ML-r2SCAN+rVV10 with HSE06 band edges predicts that nitrogen at the arsenic position in Sr2MgAs2 in Cmc2_1 (remark: further charges may be stable) has a (0/−) level relative to the valence band maximum of 1.85 eV. ML-r2SCAN+rVV10 with HSE06 band edges gives P vacancy in SrP8 in P-1 (remark: further charges may be stable) a (0/−) level relative to the valence band maximum of 0.62 eV. ML-DD-RSH-CAM gives magnesium at the aluminum position in Ga3AlN4 in Pm (remark: further charges may be stable) a (0/−) level relative to the valence band maximum of 0.72 eV. ML-r2SCAN with HSE06 band edges predicts that nickel at the silver position in CsAg3S2 in P-3m1 (remark: further charges may be stable) has a (0/−) level relative to the valence band maximum of 2.22 eV.